{"compound": "tetragonal Sr5As2O2", "space_group": "P4/mmm, No. 123", "method": "ML-r²SCAN", "predicted smallest direct gap [eV]": 1.25}
{"compound": "trigonal RbNaTiF6 (rubidium sodium titanium fluoride)", "space_group": "P312, No. 149", "method": "ML-r²SCAN", "predicted smallest direct gap [eV]": 5.70}
{"compound": "monoclinic Lu4MnGe2O12", "space_group": "Cm, No. 8", "method": "ML-HSE06", "predicted smallest direct gap [eV]": 3.20}
{"compound": "orthorhombic RbZrS2F", "space_group": "Pnma, No. 62", "method": "ML-HSE06", "predicted smallest direct gap [eV]": 2.48}
{"compound": "monoclinic CrIrCl6 (chromium iridium chloride)", "space_group": "C2, No. 5", "method": "ML-HSE06", "predicted smallest direct gap [eV]": 3.13}
{"compound": "trigonal calcium phosphide", "space_group": "P-3m1, No. 164", "method": "ML-r2SCAN+rVV10", "predicted smallest direct gap [eV]": 1.99}
{"compound": "tetragonal LaCuTe2 (lanthanum copper telluride)", "space_group": "P-42_1m, No. 113", "method": "ML-HSE06", "predicted smallest direct gap [eV]": 1.59}
{"compound": "monoclinic Bi2(SnO4)(SnO3)2", "space_group": "C2/c, No. 15", "method": "ML-HSE06", "predicted smallest direct gap [eV]": 1.67}
{"compound": "orthorhombic AlSb3O6", "space_group": "Cmc2_1, No. 36", "method": "ML-HSE06", "predicted smallest direct gap [eV]": 4.07}
{"compound": "orthorhombic Li2GaF4 (lithium gallium fluoride)", "space_group": "Imma, No. 74", "method": "ML-HSE06", "predicted smallest direct gap [eV]": 4.96}
{"compound": "KGdMnTe3", "space_group": "Cmcm", "method": "ML-r2SCAN+rVV10", "predicted smallest direct gap [eV]": 1.54}
{"compound": "Na2BeSnS4", "space_group": "I-4", "method": "ML-PBE0", "predicted smallest direct gap [eV]": 4.15}
{"compound": "Cd2Al3As3Se2", "space_group": "Imm2", "method": "ML-r²SCAN", "predicted smallest direct gap [eV]": 1.73}
{"compound": "La2ZnO4", "space_group": "Pnma", "method": "ML-r²SCAN", "predicted smallest direct gap [eV]": 3.46}
{"compound": "monoclinic Rb3LaNp2Se6 (rubidium lanthanum neptunium selenide)", "space_group": "C2/m, No. 12", "method": "ML-r2SCAN+rVV10", "predicted smallest direct gap [eV]": 1.04}
{"compound": "tetragonal GaSnO4 (gallium tin oxide)", "space_group": "I4_1/a, No. 88", "method": "ML-r²SCAN", "predicted smallest direct gap [eV]": 0.89}